Machine-learning estimates, not calculations

estimated HSE06 predicts that the Hf-S pair (Hf_Si–S_N) in sinoite (N2OSi2) has a binding energy of the complex for (Hf_Si–S_N)⁻³ formed from Hf_Si⁻² + S_N⁻¹ (energy cost of separating the pair) of -0.04 eV.
ML-predicted HSE06 predicts that the Mn-W pair (Mn_La–W_La) in hexagonal La2O3 has a binding energy of the complex for (Mn_La–W_La)⁺⁴ formed from Mn_La⁺¹ + W_La⁺³ (energy cost of separating the pair) of 0.16 eV.
ML-HSE06 predicts that the Co-Ni pair (Co_i–Ni_i) in bixbyite In2O3 (space group Ia-3) (remark: shallow levels aren't counted) has a (+3/+2) defect level below the bottom of the conduction band of 0.95 eV.
ML-predicted HSE06 gives the As-P pair (As_Si–P_Si) in beta-N4Si3 (space group P63/m) a binding energy of the complex for p-type limit, E_F = E_v (energy cost of separating the pair) of -0.65 eV.
ML-predicted r2SCAN gives interstitial Zr diffusion in zincblende InP (space group F-43m) (2+ charge state) a migration barrier of 1.49 eV.
ML-predicted HSE06 predicts that the Li-Sc pair (Li_Ga–Sc_Ga) in zincblende AsGa (space group F-43m) has a binding energy of the complex for (Li_Ga–Sc_Ga)⁰ formed from Li_Ga⁰ + Sc_Ga⁰ (energy cost of separating the pair) of 0.08 eV.
estimated HSE06 gives the Ga-Sr pair (Ga_O–Sr_Zr) in monoclinic O2Zr a binding energy of the complex for (Ga_O–Sr_Zr)⁻³ formed from Ga_O⁻¹ + Sr_Zr⁻² (energy cost of separating the pair) of -0.01 eV.
ML-predicted r2SCAN gives interstitial La diffusion in 4H-CSi (space group P63mc) (1+ charge state) a migration barrier of 2.4 eV.
estimated HSE06 gives a complex of a substitutional Sn impurity at the Si site and a substitutional vanadium impurity at the Ge site in zincblende Si0.5Ge0.5 (atomically ordered alloy) a binding energy of the complex for E_F = E_v + E_g/2 (energy cost of separating the pair) of 0.3 eV.
estimated HSE06 gives P on Al's site next to S on N's site in wurtzite AlN (space group P63mc) (remark: shallow levels aren't counted) a (+3/+1) defect level above the top of the valence band of 2.82 eV.
estimated HSE06 gives a complex of substitutional O and vanadium at an interstitial site in cubic C (space group Fd-3m) a binding energy of the complex for neutral pair from neutral constituents (energy cost of separating the pair) of 5.27 eV.
surrogate HSE06 predicts that the Na-vacancy pair (Na_Ga–Va_Ga) in wurtzite GaN (space group P63mc) has a binding energy of the complex for n-type limit, E_F = E_c (energy cost of separating the pair) of -2.09 eV.